Recall that the ML-estimated enthalpy of formation of Bi2Te1.8199O0.1119S1.0073I0.02 is -0.25 eV/atom.